Estimates for ideal, clean interfaces

| formula | functional | remark | work of separation [J/m²] |
|---|---|---|---|
| CaMoO4(001) [I41/a] with a PbTe(100) [Fm-3m] overlayer | ML-estimated r2SCAN+rVV10 | - | 0.33 |
| Zr2InN(10-10) [P63/mmc] with a Cu(111) [Fm-3m] overlayer | ML-estimated r2SCAN+rVV10 | - | 1.95 |
| I41/amd MoB(001) on Fm-3m Pt(100) | ML-estimated r2SCAN+rVV10 | - | 4.79 |
| R-3m BaTiF6(10-10) on P-421m BaSe3(001) | ML-estimated r2SCAN+rVV10 | - | 0.43 |
| TaMoN(001) [P4/nmm] with a Ti(0001) [P63/mmc] overlayer | ML-estimated r2SCAN+rVV10 | - | 3.37 |
| Ba2OTe(001) [P4/nmm] with an InTe(100) [Fm-3m] overlayer | ML-estimated r2SCAN+rVV10 | this method failed a lab check: work of separation | 0.44 |
| V3Sb(110) [Pm-3n] with a LaMg2(110) [Fd-3m] overlayer | ML-estimated r2SCAN+rVV10 | - | 3.04 |
| F-43m GaAs(100) on P4/nmm CaHBr(001) | ML-estimated r2SCAN+rVV10 | - | 0.33 |
| Mo(110) on top of TiAl-terminated Ti3AlC(111) | ML-estimated r2SCAN+rVV10 | this method has passed no lab check, and failed one on pairs that react | 5.24 |
| OsSb2(010) [Pnnm] with an Ag2F(01-11) [P-3m1] overlayer | ML-estimated r2SCAN+rVV10 | this method failed a lab check: work of separation | 1.11 |
| R-3m CdCl2(0001) on F-43m BeTe(111)B | ML-estimated r2SCAN+rVV10 | - | 0.19 |
| SrPd2(111) [Fd-3m] with a CrB4(001) [Pnnm] overlayer | ML-estimated r2SCAN+rVV10 | - | 2.48 |